| compound | space group | system | theory | result |
|---|---|---|---|---|
| MgS/Ga0.625Al0.375As heterojunction on GaAs(001) | - | - | ML-HSE06 + SOC | estimated band gap of Al0.375Ga0.625As 1.85 eV |
| monoclinic Cu6GeWS8 | Cc | neutral vacant Cu site, Cu-rich | ML-DFT (r2SCAN) | formation energy of the unrelaxed defect 0.90 eV |